Estimates for ideal, clean interfaces

When ScPt3 (100) [Pm-3m] on top of Sr3SnO (100) [Pm-3m] is calculated with ML-predicted r2SCAN+rVV10, the ideal work of separation (W_sep) is 2.47 J/m2.
When Im-3m W(110) on P-43m Cu3TaS4(110) is calculated with ML-predicted r2SCAN+rVV10 (remark: this method failed a lab check: work of separation), the ideal work of separation (W_sep) is 1.9 J/m2.
When TaTe4 (100) [P4/mcc] on top of Ta4N5 (100) [I4/m] is calculated with ML-predicted r2SCAN+rVV10, the ideal work of separation (W_sep) is 1.35 J/m2.
We ran ML-predicted r2SCAN+rVV10 on Ru (10-10) [P63/mmc] on top of WS2 (0001) [P63/mmc] (remark: this method failed a lab check: work of separation) and found that its ideal work of separation (W_sep) is 1.57 J/m2.
When CsO (011) [Immm] on top of BN (0001) [P63/mmc] is calculated with ML-predicted r2SCAN+rVV10, the ideal work of separation (W_sep) is 0.21 J/m2.
When AlB2 (10-11) [P6/mmm] on top of LaMg3 (110) [Fm-3m] is calculated with ML-predicted r2SCAN+rVV10, the ideal work of separation (W_sep) is 2.27 J/m2.
When ZrGe2 (001) [Cmcm] on top of ZrB12 (100) [Fm-3m] is calculated with ML-predicted r2SCAN+rVV10, the ideal work of separation (W_sep) is 2.31 J/m2.
When P42/m La2Pd2O5(100) on P212121 BaSiO3(001) is calculated with ML-predicted r2SCAN+rVV10, the ideal work of separation (W_sep) is 0.94 J/m2.
When Pm-3m ZrRu(110) on P63/mmc MoSe2(0001) is calculated with ML-predicted r2SCAN+rVV10 (remark: this method failed a lab check: work of separation), the ideal work of separation (W_sep) is 1.4 J/m2.
We ran ML-predicted r2SCAN+rVV10 on the ZrO2 (101) (tetragonal zirconia structure)/Sr (111) interface (remark: this method failed a lab check: a work of adhesion's change between two substrates) and found that its separation work is 0.94 J/m2.
When Ca(111) on Ta3N5(110) (pseudobrookite structure) is calculated with ML-predicted r2SCAN+rVV10 (remark: this method failed its lab check), the separation work is 1.88 J/m2.
When Nb (110) [Im-3m] on top of LaOF (101) [P4/nmm] is calculated with ML-predicted r2SCAN+rVV10 (remark: this method failed a lab check: work of separation), the ideal work of separation (W_sep) is 1.22 J/m2.
When W (110) [Im-3m] on top of MgGeN2 (010) [Pna21] is calculated with ML-predicted r2SCAN+rVV10 (remark: this method failed a lab check: work of separation), the ideal work of separation (W_sep) is 2.85 J/m2.
When TaB2 (0001) [P6/mmm] on top of TiC (100) [Fm-3m] is calculated with ML-predicted r2SCAN+rVV10, the ideal work of separation (W_sep) is 4.46 J/m2.
We ran ML-predicted r2SCAN+rVV10 on Ni2Si (100) [Pnma] on top of Gd3GaO6 (110) [Cmc21] (remark: this method failed a lab check: work of separation) and found that its ideal work of separation (W_sep) is 1.4 J/m2.
When MoO2 (100) [P42/mnm] on top of MoTe2 (001) [P21/m] is calculated with ML-predicted r2SCAN+rVV10, the ideal work of separation (W_sep) is 0.31 J/m2.
We ran ML-predicted r2SCAN+rVV10 on YIr2 (111) [Fd-3m] on top of Pd3S (001) [Cmcm] and found that its ideal work of separation (W_sep) is 3.57 J/m2.
When TaAs2 (10-1) [C2/m] on top of TaP (103) [I41md] is calculated with ML-predicted r2SCAN+rVV10, the ideal work of separation (W_sep) is 1.17 J/m2.
We ran ML-predicted r2SCAN+rVV10 on V (100) [Im-3m] on top of Bi2GeTe4 (0001) [R-3m] (remark: this method failed a lab check: work of separation) and found that its ideal work of separation (W_sep) is 2.35 J/m2.
We ran ML-predicted r2SCAN+rVV10 on LuN (100) [Fm-3m] on top of Bi12GeO20 (100) [I23] and found that its ideal work of separation (W_sep) is 1.25 J/m2.
When Ge2Sb2Te5 (0001) [P-3m1] on top of Bi2O2Se (103) [I4/mmm] is calculated with ML-predicted r2SCAN+rVV10, the ideal work of separation (W_sep) is 0.37 J/m2.
We ran ML-predicted r2SCAN+rVV10 on Au (100) [Fm-3m] on top of Nb2C (100) [Pnma] and found that its ideal work of separation (W_sep) is 3.4 J/m2.
We ran ML-predicted r2SCAN+rVV10 on Al5C3N (0001) [P63/mmc] on top of ZnO (11-20) [P63mc] and found that its ideal work of separation (W_sep) is 1.56 J/m2.
We ran ML-predicted r2SCAN+rVV10 on Pt3Si (10-1) [C2/m] on top of CoPt (001) [P4/mmm] and found that its ideal work of separation (W_sep) is 3.68 J/m2.